Estimated by a model fitted to DFT

When a defect pair of a potassium substitutional on indium and a barium substitutional on indium in bixbyite indium sesquioxide (Ia-3) is calculated with estimated HSE06, the binding energy of the complex (neutral defects, positive if bound) is 1.16 eV.
We ran surrogate HSE06 on a defect pair of the fluorine interstitial and substitutional tin in Ge (germanium) (remark: shallow levels aren't counted) and found that its (-1/+1) CTL above the VBM is 0.12 eV.